Estimated by a model fitted to DFT

[ML-predicted HSE06] c-boron nitride, C_B-Mn_B (remark: shallow levels aren't counted): ε(2+/1+) − Ev = 1.03 eV
[ML-HSE06] ceria (cerium(IV) oxide) in Fm-3m, N_O-V_O (remark: shallow levels aren't counted): ε(6+/5+) − Ev = 1.31 eV
[ML-predicted HSE06] molybdenite (molybdenum(IV) sulfide) in P63/mmc, Al_Mo-Li_i (remark: shallow levels aren't counted): ε(0/1−) − Ev = 0.13 eV
[ML-predicted HSE06] rhombohedral perovskite lanthanum aluminum oxide, Si_Al-Cl_i (remark: shallow levels aren't counted): ε(1+/0) − Ev = 3.02 eV
[surrogate HSE06] magnesia in Fm-3m, Lu_Mg-Sc_Mg (remark: shallow levels aren't counted): ε(0/1−) − Ev = 6.44 eV
[ML-HSE06] InGaZnO4 (indium gallium zinc oxide) in P2/m, boron substituting for zinc complexed with sodium substituting for gallium, compositionally ordered alloy (remark: shallow levels aren't counted): ε(1+/0) − Ev = 0.51 eV
[ML-estimated HSE06] 4H-carborundum, S_C-Zr_C (remark: shallow levels aren't counted): ε(3+/2+) − Ev = 0.62 eV
[ML-predicted HSE06] monoclinic gallia, In_Ga-Cr_i (remark: shallow levels aren't counted): ε(3+/2+) − Ev = 1.33 eV
[estimated HSE06] m-hafnium dioxide, Mo_Hf-Sc_Hf (remark: shallow levels aren't counted): ε(2+/1+) − Ev = 0.14 eV
[estimated HSE06] α-quartz SiO2 in P3221, As on Si's site next to interstitial Cu (remark: shallow levels aren't counted): ε(3+/2+) − Ev = 0.39 eV
[ML-estimated HSE06] diamond cubic elemental silicon, Ag_Si-Zn_Si (remark: shallow levels aren't counted): ε(0/1−) − Ev = 0.42 eV
[estimated HSE06] dicopper oxide in Pn-3m, Mn_Cu-Ti_Cu (remark: shallow levels aren't counted): ε(2+/1+) − Ev = 0.88 eV
[ML-HSE06] zinc-blende CdTe in F-43m, Nb on Cd's site next to Sc on Cd's site (remark: shallow levels aren't counted): ε(2+/1+) − Ev = 1.13 eV
[estimated HSE06] hafnium zirconate in Pc, La_Hf-V_Zr, an ordered alloy (remark: shallow levels aren't counted): ε(1−/2−) − Ev = 1.87 eV
[surrogate HSE06] zinc blende gallium(III) phosphide, K_Ga-P_Ga (remark: shallow levels aren't counted): ε(1−/2−) − Ev = 1.86 eV
[ML-HSE06] hexagonal La2O3 in P-3m1, W on La's site next to interstitial N (remark: shallow levels aren't counted): ε(1−/2−) − Ev = 4.54 eV